Learned estimates of DFT results for materials that may not exist (not first-principles results).

Cd4OSe3 (No. 31), interstitial O (O_i)
functional: ML-r²SCAN with HSE06 band edges
remark: further charges may be stable
trap level Et − Ev (+1/0): 0.53 eV

PtIn6Ge2O9 (No. 225), Mn at the In position (Mn_In)
functional: ML-r²SCAN with HSE06 band edges
remark: further charges may be stable
trap level Et − Ev (+1/0): 1.13 eV

BiCuTe2 (Pnma), F on Te's site
functional: ML-r²SCAN with HSE06 band edges
remark: further charges may be stable
trap level Et − Ev (+1/0): 0.73 eV

Cu2Ga2Te3S (No. 5), Os at the Ga position (Os_Ga)
functional: ML-DD-RSH-CAM
remark: further charges may be stable
trap level Et − Ev (+1/0): 0.54 eV

zinc diphosphide (ZnP2) (No. 96), Te at the P position (Te_P)
functional: ML-HSE06
remark: further charges may be stable
trap level Et − Ev (+1/0): 1.70 eV

Cd2MgWO6 (No. 225), Mg on the Cd site (Mg_Cd)
functional: ML-DD-RSH-CAM
remark: further charges may be stable
trap level Et − Ev (+1/0): 1.33 eV

zinc selenide (ZnSe) (No. 216), Cu at the Zn position (Cu_Zn)
functional: ML-DD-RSH-CAM
remark: further charges may be stable
trap level Et − Ev (+1/0): 0.39 eV

CaZnSe2 (P-4m2), interstitial Se
functional: ML-r²SCAN+rVV10 with HSE06 band edges
remark: further charges may be stable
trap level Et − Ev (+1/0): 0.43 eV

lithium gallate (LiGaO2) (No. 166), O vacancy (V_O)
functional: ML-r²SCAN with HSE06 band edges
remark: further charges may be stable
trap level Et − Ev (+1/0): 3.53 eV

AgPdSbO3 (No. 19), Pd on the Ag site (Pd_Ag)
functional: ML-HSE06
remark: further charges may be stable
trap level Et − Ev (+1/0): 0.58 eV

Sr2GaGeN (P21/m), Si on Ga's site
functional: ML-r²SCAN with HSE06 band edges
remark: further charges may be stable
trap level Et − Ev (+1/0): 0.45 eV

CsInSb4 (No. 5), Ba at the Cs position (Ba_Cs)
functional: ML-r²SCAN with HSE06 band edges
remark: further charges may be stable
trap level Et − Ev (+1/0): 1.19 eV